Estimated by a model fitted to DFT

1. Cmcm AgCuS(110) on Fm-3m NaCl(100): ML-predicted r2SCAN+rVV10 ideal work of separation (W_sep) 0.45 J/m²
2. orthorhombic Ir2Si (001) on a rhombohedral CuCrO2 (1-102) substrate: ML-predicted r2SCAN+rVV10 (remark: this method failed a lab check: work of separation) ideal work of separation (W_sep) 1.75 J/m²
3. cubic NaCl (110) on a hexagonal CaIn2P2 (10-10) substrate: ML-predicted r2SCAN+rVV10 ideal work of separation (W_sep) 0.38 J/m²
4. hexagonal Be (0001) on a cubic TiRe (111) substrate: ML-predicted r2SCAN+rVV10 ideal work of separation (W_sep) 4.69 J/m²
5. P42/mnm TaO2(101) on Pnnm RuP2(001): ML-predicted r2SCAN+rVV10 (remark: this method failed a lab check: work of separation) ideal work of separation (W_sep) 2.34 J/m²
6. monoclinic MnPS3 (001) on a trigonal SrMg2N2 (0001) substrate: ML-predicted r2SCAN+rVV10 ideal work of separation (W_sep) 0.61 J/m²
7. rhombohedral NaHF2 (11-20) on a cubic ZnS (110) substrate: ML-predicted r2SCAN+rVV10 ideal work of separation (W_sep) 0.59 J/m²
8. cubic Pt (111) on a cubic LuPd (100) substrate: ML-predicted r2SCAN+rVV10 ideal work of separation (W_sep) 5.28 J/m²
9. PtCoO2 (11−20) (delafossite structure)–CuZn (110) interface: ML-predicted r2SCAN+rVV10 (remark: this method has passed no lab check, and failed one on pairs that react) separation work 2.35 J/m²
10. Fm-3m Au(111) on Pm-3m LaPd3(100): ML-predicted r2SCAN+rVV10 ideal work of separation (W_sep) 2.67 J/m²
11. P21/m HfTe3(001) on P4/nmm BaHfN2(001): ML-predicted r2SCAN+rVV10 (remark: this method failed a lab check: work of separation) ideal work of separation (W_sep) 0.81 J/m²
12. cubic LaNi2 (110) on a cubic HoHg (110) substrate: ML-predicted r2SCAN+rVV10 ideal work of separation (W_sep) 2.58 J/m²
13. OsO2 (101) (rutile structure)–Cu (001) interface: ML-predicted r2SCAN+rVV10 (remark: this method has passed no lab check, and failed one on pairs that react) separation work 1.99 J/m²
14. cubic TmMg (100) on a cubic VH2 (111) substrate: ML-predicted r2SCAN+rVV10 ideal work of separation (W_sep) 2.41 J/m²
15. hexagonal Ru7B3 (0001) on a hexagonal LaGa2 (0001) substrate: ML-predicted r2SCAN+rVV10 ideal work of separation (W_sep) 3.92 J/m²
16. tetragonal ZrH2 (101) on an orthorhombic CaSO4 (001) substrate: ML-predicted r2SCAN+rVV10 (remark: this method failed a lab check: work of separation) ideal work of separation (W_sep) 0.44 J/m²
17. orthorhombic Y4C5 (010) on a TiO2 (110) (P42/mnm) substrate: ML-predicted r2SCAN+rVV10 (remark: this method failed a lab check: work of separation) ideal work of separation (W_sep) 2.28 J/m²
18. tetragonal In (101) on a rhombohedral NaN3 (11-20) substrate: ML-predicted r2SCAN+rVV10 (remark: this method failed a lab check: work of separation) ideal work of separation (W_sep) 0.3 J/m²
19. hexagonal Ti3Se4 (10-10) on a monoclinic MoTe2 (001) substrate: ML-predicted r2SCAN+rVV10 ideal work of separation (W_sep) 0.91 J/m²
20. MgWO4 (−111) (wolframite structure)–Ca (111) interface: ML-predicted r2SCAN+rVV10 (remark: this method failed a lab check: a work of adhesion's change between two substrates) separation work 1.74 J/m²
21. cubic ScAs (100) on an orthorhombic CoB (110) substrate: ML-predicted r2SCAN+rVV10 ideal work of separation (W_sep) 2.58 J/m²
22. cubic ThSe (100) on a tetragonal LaCuOS (001) substrate: ML-predicted r2SCAN+rVV10 (remark: this method failed a lab check: work of separation) ideal work of separation (W_sep) 1.29 J/m²
23. hexagonal Ru (0001) on a trigonal Sb2Te (0001) substrate: ML-predicted r2SCAN+rVV10 ideal work of separation (W_sep) 2.24 J/m²
24. cubic Li (111) on a hexagonal Hf (10-11) substrate: ML-predicted r2SCAN+rVV10 ideal work of separation (W_sep) 1.85 J/m²